At the ML-r²SCAN+rVV10 level, SnF3 (111) covered by TiN (100) (remark: this method failed a lab check) shows a work of separation of 1.05 J/m².
At the ML model of a dielectric-dependent hybrid+SOC level, β-Al0.5In0.5GaO3/β-Al0.75In0.25GaO3 on β-AlIn0.25Ga0.75O3(010) (remark: this method failed a lab check) shows a hole barrier from the first layer into the second of 0.21 eV.
According to ML-DFT (r2SCAN), TlMgGa5O10 in P21/c has a shear modulus of 62 GPa.
At the ML-r²SCAN with HSE06's shift level, non-crystalline Si₀.₈₈Al₀.₁₂O₀.₈₃N₀.₇₄ (remark: a learned potential made the glass; this method failed a lab check) shows a predicted Tauc gap of 5.25 eV.
At the ML-DFT (r2SCAN) level, Sc4Cu3AgB3Ru in C2/m shows a plasma frequency of 3.01 eV.
According to ML-DFT (r2SCAN), Zr2Ni9Ge in P4/mmm has a formation energy of -0.35 eV per atom.
At the ML-DFT (r2SCAN) level, amorphous 57.1ZrO2–24.3HfO2–12.7TiO2–5.8B2O3 (mol%) (remark: a learned potential made the glass) shows a static dielectric constant of 20.9.
According to ML-r²SCAN+rVV10, amorphous 48ZrO2–37PbO–15TiO2 (mol%) (remark: a learned potential made the glass) has a formation energy of -2.91 eV/atom.
At the ML-hybrid DFT (HSE06) level, Ag2CdI4 in I-42m shows a predicted band gap of 2.87 eV.
At the ML-r²SCAN+rVV10 with HSE06 band edges level, P4/mmm K2PtCl4(201) on I4/mmm Ca4P2O(001) shows a valence offset (film less substrate) of -2.22 eV.
At the ML-r²SCAN+rVV10 level, HfZr5Ru4 in P-31m shows a shear modulus of 78 GPa.
At the ML-DFT (r2SCAN) level, CsTi2TaS6 in Pmm2 shows a predicted band gap of 0.00 eV.